Surrogate-model predictions

## film of tetragonal Ir3Si(110) on hexagonal YB2(11-20)
ML-predicted r2SCAN+rVV10 results
ideal work of separation: 5.42 J/m²

## film of tetragonal Y2BiO2(103) on hexagonal AuSn(0001)
ML-predicted r2SCAN+rVV10 results
ideal work of separation: 1.27 J/m²

## film of monoclinic Nb6C5(11-1) on tetragonal PbF4(001)
ML-predicted r2SCAN+rVV10 results
remark: this method failed a lab check: work of separation
ideal work of separation: 6.38 J/m²

## P63/mmc Ti2InN(0001) on P63/mcm Hf5Si3(10-11)
ML-predicted r2SCAN+rVV10 results
ideal work of separation: 3.81 J/m²

## P4/mmm MnGa(001) on Fm-3m ScSb(100)
ML-predicted r2SCAN+rVV10 results
ideal work of separation: 2.12 J/m²

## film of InSe(0001) (P63/mmc) on orthorhombic InS(101)
ML-predicted r2SCAN+rVV10 results
ideal work of separation: 0.28 J/m²

## film of tetragonal CuAl2(101) on rhombohedral SnSb2Te4(0001)
ML-predicted r2SCAN+rVV10 results
remark: this method failed a lab check: work of separation
ideal work of separation: 0.69 J/m²

## film of hexagonal TaB2(10-11) on tetragonal Ti5Se4(100)
ML-predicted r2SCAN+rVV10 results
ideal work of separation: 0.82 J/m²